Values estimated by a neural network (not calculations)

When Ag$_2$Co$_2$Au$_5$ (No. 2) is calculated with ML-DFT-r2SCAN, the imaginary part of the dielectric constant due to interband transitions at 5 eV is 5.17. We ran ML-DFT-r2SCAN on Rh$_9$Ir$_2$Pt (No. 123) and found that its imaginary part of the dielectric constant due to interband transitions at 5 eV is 4.06. When PdAuSb$_4$ (No. 14) is calculated with ML-DFT-r2SCAN, the imaginary part of the dielectric constant due to interband transitions at 5 eV is 5.26. We ran ML-DFT-r2SCAN on Sb$_5$Ni$_4$Ru (No. 123) and found that its imaginary part of the dielectric constant due to interband transitions at 5 eV is 10.1. We ran ML-DFT-r2SCAN on Mn$_2$PtCu (No. 123) and found that its imaginary part of the dielectric constant due to interband transitions at 5 eV is 6.99. When Ti5CoZn4 (P4/mmm) is calculated with ML-DFT-r2SCAN, the imaginary part of the dielectric constant due to interband transitions at 5 eV is 7.69. We ran ML-DFT-r2SCAN on YMg$_6$Al$_2$ (No. 97) and found that its imaginary part of the dielectric constant due to interband transitions at 5 eV is 2.27. We ran ML-DFT-r2SCAN on Ca2ScLi4Al3 (P-4m2) and found that its imaginary part of the dielectric constant due to interband transitions at 5 eV is 4.02. When CuNi$_3$Ge$_8$Ru$_3$Rh (No. 160) is calculated with ML-DFT-r2SCAN, the imaginary part of the dielectric constant due to interband transitions at 5 eV is 12.7. We ran ML-DFT-r2SCAN on Ca$_4$PdZn (No. 123) and found that its imaginary part of the dielectric constant due to interband transitions at 5 eV is 3.63. When SnSb$_3$Rh$_2$Au$_3$ (No. 139) is calculated with ML-DFT-r2SCAN, the imaginary part of the dielectric constant due to interband transitions at 5 eV is 7.30. We ran ML-DFT-r2SCAN on Zr$_3$TaN$_2$Au$_2$ (No. 156) and found that its imaginary part of the dielectric constant due to interband transitions at 5 eV is 7.52. When Nb$_3$Cr$_3$C$_4$ (No. 38) is calculated with ML-DFT-r2SCAN, the imaginary part of the dielectric constant due to interband transitions at 5 eV is 12.5. When SrRh$_4$Zn$_9$ (No. 140) is calculated with ML-DFT-r2SCAN, the imaginary part of the dielectric constant due to interband transitions at 5 eV is 5.74. When BaSiInZn2 (I-4m2) is calculated with ML-DFT-r2SCAN, the imaginary part of the dielectric constant due to interband transitions at 5 eV is 5.43. We ran ML-DFT-r2SCAN on F2RhAl8 (P4/mmm) and found that its imaginary part of the dielectric constant due to interband transitions at 5 eV is 5.18. We ran ML-DFT-r2SCAN on La$_{10}$Sn$_4$N$_3$ (No. 139) and found that its imaginary part of the dielectric constant due to interband transitions at 5 eV is 8.18. When BaAgGa2Si (Cmmm) is calculated with ML-DFT-r2SCAN, the imaginary part of the dielectric constant due to interband transitions at 5 eV is 5.95. We ran ML-DFT-r2SCAN on Ca3Al2Cr6Si6 (I4/mmm) and found that its imaginary part of the dielectric constant due to interband transitions at 5 eV is 8.6. We ran ML-DFT-r2SCAN on ScRu6Si5 (Immm) and found that its imaginary part of the dielectric constant due to interband transitions at 5 eV is 11.0. We ran ML-DFT-r2SCAN on Ca$_4$WSi$_3$ (No. 140) and found that its imaginary part of the dielectric constant due to interband transitions at 5 eV is 6.48. We ran ML-DFT-r2SCAN on Ba2RhAu2 (P4/mbm) and found that its imaginary part of the dielectric constant due to interband transitions at 5 eV is 4.90. We ran ML-DFT-r2SCAN on BaSn$_{11}$Pd (No. 12) and found that its imaginary part of the dielectric constant due to interband transitions at 5 eV is 3.90. When La$_2$In$_7$Mg (No. 115) is calculated with ML-DFT-r2SCAN, the imaginary part of the dielectric constant due to interband transitions at 5 eV is 4.80.